ML-r2SCAN and HSE06 gives Sn2TiCa2BaF18 (P213, cubic) an electronic permittivity of 2.10. ML-HSE predicts that ZnHfON2H4F2 (P-1) has an electronic permittivity of 2.75. ML-r²SCAN predicts that Mg3Rb2F8 (C2/m, monoclinic) has an electronic permittivity of 1.87. ML-HSE predicts that bismuth metaphosphate (BiP3O9) (C2221, orthorhombic) has an electronic permittivity of 2.90.